Machine-learning estimates, not calculations

| compound | space group | case | theory | remark | result |
|---|---|---|---|---|---|
| 4H-SiC | P63mc | Mg on Si's site next to interstitial N | surrogate HSE06 | - | E_bind (> 0 is attractive) for E_F = E_v + E_g/2 1.4 eV |
| MgO | Fm-3m | Ge on Mg's site next to In on Mg's site | estimated HSE06 | shallow levels aren't counted | charge-state transition level (+/0) referenced to the VBM 5.63 eV |
| AlN (aluminum nitride) | - | chromium–carbon defect pair (Cr_i–C_i) | estimated HSE06 | - | E_bind (> 0 is attractive) for C_i⁰ + Cr_i⁺ ⇌ (C_i–Cr_i)⁺ 1.74 eV |
| ZnTe (zinc telluride) | - | hydrogen–beryllium defect pair (H_i–Be_i) | surrogate HSE06 | - | E_bind (> 0 is attractive) for Be_i⁰ + H_i⁻ ⇌ (Be_i–H_i)⁻ 0.48 eV |
| zinc blende Si0.5Ge0.5 | - | defect pair of a zinc-on-silicon substitution and a vanadium-on-silicon substitution, modeled as an ordered alloy | ML-predicted HSE06 | shallow levels aren't counted | charge-state transition level (0/-) referenced to the VBM 0.07 eV |
| monoclinic HfO2 | - | diffusion of interstitial gold, +1 charge state | surrogate HSE06 | - | migration barrier 2.38 eV |
| α-Al2O3 | - | lithium–calcium defect pair (Li_Al–Ca_Al) | ML-HSE06 | - | E_bind (> 0 is attractive) for Ca_Al⁰ + Li_Al⁺ ⇌ (Ca_Al–Li_Al)⁺ 1.4 eV |
| alpha-quartz SiO2 | P3221 | Be on Si's site next to interstitial Li | ML-estimated HSE06 | shallow levels aren't counted | charge-state transition level (+/0) referenced to the VBM 0.83 eV |
| ZnO (zinc oxide) | - | zinc–zinc defect pair (Zn_i–Zn_i) | ML-predicted HSE06 | - | E_bind (> 0 is attractive) for neutral defects -0.53 eV |
| GeO2 | P3121 | B migration by the interstitial mechanism, α-quartz, charge -1 | estimated r2SCAN | - | migration barrier 2.08 eV |
| monoclinic ZrO2 | P21/c | Mg on Zr's site next to Y on Zr's site | ML-estimated HSE06 | - | E_bind (> 0 is attractive) for Mg_Zr⁰ + Y_Zr⁻ ⇌ (Mg_Zr–Y_Zr)⁻ 0.44 eV |
| ordered Hf0.5Zr0.5O2 | Pc, monoclinic | zinc–silicon defect pair (Zn_Hf–Si_O), modeled as an ordered alloy | ML-predicted HSE06 | - | E_bind (> 0 is attractive) for n-type limit, E_F = E_c 0.12 eV |
| Ni | Fm-3m | Te migration by the vacancy mechanism, fcc, on Ni's site, paired with a vacancy of Ni | ML-r2SCAN | - | migration barrier 1.38 eV |
| beta-Ga2O3 | - | lithium–chromium defect pair (Li_i–Cr_i) | ML-estimated HSE06 | - | E_bind (> 0 is attractive) for neutral defects 0.3 eV |
| rutile TiO2 | P42/mnm | P on O's site next to Y on Ti's site | surrogate HSE06 | - | E_bind (> 0 is attractive) for P_O⁺ + Y_Ti⁻ ⇌ (P_O–Y_Ti)⁰ 0.14 eV |
| tetragonal rutile SnO2 | - | fluorine–silicon defect pair (F_i–Si_Sn) | surrogate HSE06 | shallow levels aren't counted | charge-state transition level (0/-) referenced to the VBM 1.57 eV |
| GaAs (gallium arsenide) | - | tantalum–arsenic defect pair (Ta_Ga–As_Ga) | estimated HSE06 | - | E_bind (> 0 is attractive) for E_F = E_v + E_g/2 0.16 eV |
| GaN (gallium nitride) | - | hydrogen–chlorine defect pair (H_i–Cl_N) | ML-predicted HSE06 | - | E_bind (> 0 is attractive) for n-type limit, E_F = E_c 1.4 eV |
| cubic Y2O3 | Ia-3, cubic | lutetium–gallium defect pair (Lu_Y–Ga_Y) | estimated HSE06 | shallow levels aren't counted | charge-state transition level (0/2-) under the CBM 0.63 eV |
| zinc blende ZnS | - | diffusion of interstitial bismuth, +1 charge state | ML-estimated HSE06 | - | migration barrier 0.84 eV |
| ceria (CeO2) | Fm-3m, cubic | molybdenum–molybdenum defect pair (Mo_Ce–Mo_Ce) | ML-predicted HSE06 | - | E_bind (> 0 is attractive) for neutral defects 0.38 eV |
| C54 TiSi2 | - | migration of the Co_Si–V_Si pair | ML-estimated r2SCAN | - | migration barrier 1.36 eV |
| rhombohedral AlLaO3 | - | chromium–chromium defect pair (Cr_i–Cr_i) | surrogate HSE06 | shallow levels aren't counted | charge-state transition level (3+/2+) referenced to the VBM 2.45 eV |
| GaP (gallium phosphide) | - | migration of the Te_P–V_P pair, neutral | surrogate r2SCAN | - | migration barrier 3.07 eV |
| 2H-MoS2 | - | yttrium–selenium defect pair (Y_Mo–Se_S) | ML-estimated HSE06 | - | E_bind (> 0 is attractive) for n-type limit, E_F = E_c -0.03 eV |
| InGaZnO4 (indium gallium zinc oxide) | P2/m, monoclinic | arsenic–aluminum defect pair (As_Zn–Al_Ga), modeled as an ordered alloy | ML-estimated HSE06 | - | E_bind (> 0 is attractive) for neutral defects 0.03 eV |
| CdTe (cadmium telluride) | - | oxygen–chlorine defect pair (O_i–Cl_Te) | estimated HSE06 | - | E_bind (> 0 is attractive) for Cl_Te⁺ + O_i⁰ ⇌ (Cl_Te–O_i)⁺ 0.42 eV |
| Si | - | beryllium–indium defect pair (Be_i–In_Si) | ML-predicted HSE06 | - | E_bind (> 0 is attractive) for In_Si⁻ + Be_i²⁺ ⇌ (In_Si–Be_i)⁺ 1.24 eV |
| zircon-type ZrSiO4 | - | diffusion of interstitial vanadium, +2 charge state | ML-HSE06 | - | migration barrier 0.88 eV |
| h-BN | - | magnesium–gallium defect pair (Mg_B–Ga_N) | ML-predicted HSE06 | shallow levels aren't counted | charge-state transition level (-/2-) referenced to the VBM 5.02 eV |
| ZnSe (zinc selenide) | - | sodium–chlorine defect pair (Na_i–Cl_Se) | ML-HSE06 | - | E_bind (> 0 is attractive) for n-type limit, E_F = E_c -0.06 eV |
| wurtzite BeO | - | diffusion of interstitial hafnium, +2 charge state | ML-HSE06 | - | migration barrier 1.61 eV |